Machine-learning estimates, not calculations

Task: estimate the ML-estimated HSE06 result for one Sn atom in place of a host Si atom adjacent to the B_C substitutional defect in 3C-SiC (F-43m) (remark: shallow levels aren't counted).
Answer: ε(+1/0) referenced to the valence band edge 0.33 eV

Q: What does ML-predicted HSE06 give for the 1NN complex of a single Hf atom replacing B with the B interstitial in hexagonal BN (remark: shallow levels aren't counted)?
A: The ε(+2/+1) above the valence band maximum is 2.25 eV.

Task: estimate the ML-HSE result for a phosphorus-for-oxygen substitution complexed with vanadium in an interstitial position in corundum (alumina).
Answer: binding energy Eb (positive if bound) for (P_O–vanadium_i)^{+6} from P_O^{+3} + vanadium_i^{+3} -1.85 eV

Q: What does estimated HSE06 give for Al on Hf's site next to a vacancy of O in Hf0.5Zr0.5O2 in hafnia's polar orthorhombic form, with Hf and Zr in alternate (001) planes?
A: The binding energy of the pair in charge state -3 is -0.21 eV.

Task: estimate the surrogate HSE06 result for a single C atom replacing O paired with an interstitial Cu atom at nearest-neighbour distance in cubic In2O3.
Answer: binding energy (positive if they attract) (Fermi level at mid-gap) -1.36 eV

Q: What does ML-estimated HSE06 give for the La_Hf-W_Hf pair in HfO2 (Pca21)?
A: The binding energy (Fermi level at the host's own trapped hole's level) is -0.06 eV.

Task: estimate the ML-estimated HSE06 result for a F atom at an interstitial site beside an I_O substitution in monoclinic ZrO2.
Answer: binding energy with pair and constituents neutral 4.38 eV

Q: What does surrogate HSE06 give for the Y-on-Ga substitution as a nearest neighbour of one S atom in place of a host N atom in wurtzite GaN?
A: The E_B (neutral) is -0.15 eV.